ML-r2SCAN+rVV10 with HSE06 band edges gives a film of P-3m1 MgBr2(0001) on Fm-3m Ba2MgWO6(100) a barrier height for holes going from the film to the substrate of -1.48 eV.
ML-r²SCAN gives the NbH2/4H-SiC(0001) interface an interfacial energy per unit area (γ_int) of 1.25 J m⁻².
ML-r2SCAN with HSE06's shift gives amorphous (BaO)0.726(B2O3)0.191(Al2O3)0.083 (remark: a learned potential made the glass; this method failed a lab check) an estimated Tauc gap of 4.98 eV.
ML-r²SCAN predicts that FrTl2HoF6 [P2_1/c, no. 14] (remark: 4f levels left out) has an estimated E_gap of 4.73 eV.